Neural-network predictions for possibly hypothetical materials (not first-principles results)

We ran ML-r2SCAN meta-GGA on amorphous Ni0.39Pd0.12B0.49 (remark: a learned potential made the glass) and found that its formation energy is -0.05 eV/atom.
When a film of zinc-blende AgI(110) on N(111) [Fd-3m] is calculated with ML-r²SCAN+rVV10 with HSE06 band edges, the valence offset (film less substrate) is 2.68 eV.
When S5Y2Zr [Cmcm] is calculated with ML-r²SCAN+rVV10, the estimated band gap is 1.96 eV.
We ran ML-HSE06 + spin-orbit coupling on a Zn0.4375Mg0.5625S0.6875Te0.3125/Cd0.375Mg0.625S0.75Se0.25 heterostructure, pseudomorphic on GaAs(001) (remark: this method failed a lab check) and found that its electron barrier from the first layer into the second is -0.47 eV.
When Sc/Sn site exchange in Ni2ScSn [Fm-3m] (charge: 0) is calculated with ML-r2SCAN meta-GGA, the energy to exchange two nearby atoms is 1.81 eV.
We ran ML-r²SCAN+rVV10 on C24H10Cr2Pd4O10As2 [P-1] and found that its hole mass is 14.9 m_e.
When Pd(001) bonded to Sn-terminated orthorhombic perovskite-type CaSnO3(010) is calculated with ML-r²SCAN+rVV10 (remark: this method failed a lab check), the work of separation is 1.88 J/m².
We ran ML-r2SCAN meta-GGA on CdZnTe2(110) contacted by LaB6 and found that its interface energy is 1.01 J/m².
When AsCa3P2 [P-62m] is calculated with ML-r2SCAN meta-GGA, the electronic permittivity by r2SCAN is 7.65.
We ran ML-r2SCAN meta-GGA on a (110)-oriented surface of La2PtSi3 [Fmmm] and found that its surface energy is 1.17 J/m2.
We ran ML-r²SCAN+rVV10 on a cubic RbBr(110)/β-Ta2N(10-10) stack (remark: this method failed a lab check) and found that its work of separation is 0.79 J/m².
When HfC on β-Ga2O3(100) is calculated with ML-r2SCAN meta-GGA, the interface energy is -1.95 J/m².
We ran ML-r²SCAN+U on A-site-ordered perovskite Cu3DyMn4O12 (remark: 4f levels left out) and found that its estimated band gap is 0.00 eV.
We ran ML-r2SCAN meta-GGA on La2Fe4As3P [P-4m2] and found that its estimated band gap is 0.00 eV.
When PbSbF7 [P21/c] is calculated with ML-r2SCAN meta-GGA, the static permittivity is 13.9.
When Ti(0001) bonded to fluorite-type ThO2(111) is calculated with ML-r²SCAN+rVV10 with HSE06 band edges, the electron barrier is 1.42 eV.
When the (010) surface of Ga2NbAl [Cmcm] is calculated with ML-r2SCAN meta-GGA, the surface energy is 1.44 J/m2.
We ran an ML model of a dielectric-dependent hybrid + spin-orbit coupling on a β-Al0.25In0.5Ga1.25O3/β-Al1.5In0.25Ga0.25O3 heterostructure, pseudomorphic on β-Al1.25Ga0.75O3(010) (remark: this method failed a lab check) and found that its electron barrier from the first layer into the second is 1.40 eV.
When a (01-15)-oriented surface of lithium gallium oxide [R-3m] (from the bulk band edges) is calculated with ML-r2SCAN meta-GGA, the ionization energy is 6.65 eV.
We ran ML-r2SCAN meta-GGA on Ti dissolved in Ni at 650 K and found that its free energy of segregation to grain boundaries is -0.39 eV.
When a (102)-oriented surface of BN4NaSi2 [I-4] is calculated with ML-r2SCAN meta-GGA, the surface energy is 1.64 J/m2.
When Pd/Mn site exchange in MnPd [Pmma] (charge: 0) is calculated with ML-r2SCAN meta-GGA, the energy to exchange two nearby atoms is 0.66 eV.
When a neutral vacant Ni site in CNi2 [Pnnm] (in the nickel-rich limit) is calculated with ML-r2SCAN meta-GGA, the defect formation energy is 1.44 eV.
When a (121)-oriented surface of N3ScSrZr [P2/c] is calculated with ML-r2SCAN meta-GGA, the ionization energy is 3.15 eV.